RhMnZrHf in F4̄3m / ML-r²SCAN / lowest bulk plasmon energy: 12.2 eV
Hf5Ti4 in P63/mcm / ML-r²SCAN / lowest bulk plasmon energy: 13.5 eV
Zn₂Ag₂Sr in I4/mmm / ML-r²SCAN / lowest bulk plasmon energy: 8.5 eV
AuPt₄CoSc₈ in R3̄m / ML-r²SCAN / lowest bulk plasmon energy: 12.4 eV
CaPd7 in P-6m2 / ML-r²SCAN / lowest bulk plasmon energy: 7.7 eV
CuLi₂Sb in Cmcm / ML-r²SCAN / lowest bulk plasmon energy: 10.0 eV
La3Pd7As4 in C2/m / ML-r²SCAN / lowest bulk plasmon energy: 13.3 eV
TlNi₂Sc₂ in Immm / ML-r²SCAN / lowest bulk plasmon energy: 12.8 eV
AgKSe₂ in Imma / ML-r²SCAN+rVV10 / lowest bulk plasmon energy: 3.1 eV
Ta₂Mo₃C in P4₁32 / ML-r²SCAN / lowest bulk plasmon energy: 21.1 eV
Sn6Pt2Bi in Immm / ML-r²SCAN / lowest bulk plasmon energy: 14.0 eV
Sn₄InY₅ in P4/mmm / ML-r²SCAN / lowest bulk plasmon energy: 13.2 eV
Sr2NiZrO6 in P4/mmm / ML-r²SCAN+U / lowest bulk plasmon energy: 2.0 eV
La₂MgPN in P4/mmm / ML-r²SCAN+rVV10 / lowest bulk plasmon energy: 12.0 eV
Ga₆CuMg₆ in Immm / ML-r²SCAN / lowest bulk plasmon energy: 13.0 eV
Bi₂PaS₃ in Immm / ML-r²SCAN+rVV10 / lowest bulk plasmon energy: 14.6 eV
PdCrB in Cmcm / ML-r²SCAN / lowest bulk plasmon energy: 16.1 eV
AgCoTe4 in P2/m / ML-r²SCAN+rVV10 / lowest bulk plasmon energy: 17.7 eV
Ti10VZn9Ni3 in P42/m / ML-r²SCAN / lowest bulk plasmon energy: 15.1 eV
Ir3GaSn8 in R-3 / ML-r²SCAN+rVV10 / lowest bulk plasmon energy: 15.7 eV
La3Mg2Al2 in Cmmm / ML-r²SCAN / lowest bulk plasmon energy: 11.6 eV
B4Rh2InGe in P-6m2 / ML-r²SCAN / lowest bulk plasmon energy: 18.8 eV
Sn₂Pt₃Cs₂ in C2/m / ML-r²SCAN / lowest bulk plasmon energy: 9.2 eV
Au₂Ag₂InZn₂Sc in Cmcm / ML-r²SCAN / lowest bulk plasmon energy: 10.9 eV
SnPdS₂ in R3̄m / ML-r²SCAN / lowest bulk plasmon energy: 18.1 eV
AuGeTe₄ in C2/m / ML-r²SCAN+rVV10 / lowest bulk plasmon energy: 16.6 eV
SnRh₆Ba₂As in R3̄ / ML-r²SCAN / lowest bulk plasmon energy: 11.5 eV
GeSn₂ in Cmmm / ML-r²SCAN / lowest bulk plasmon energy: 13.7 eV
PtPdSr₂ in R3m / ML-r²SCAN+rVV10 / lowest bulk plasmon energy: 6.7 eV
VUSrO₄ in P4₂/mmc / ML-r²SCAN+U / lowest bulk plasmon energy: 5.8 eV
Pt₃Pd₃Ga₃Zn₇Ta₁₈ in F4̄3m / ML-r²SCAN / lowest bulk plasmon energy: 18.7 eV
NpTl₃Te₄ in Cmmm / ML-r²SCAN+rVV10 / lowest bulk plasmon energy: 13.1 eV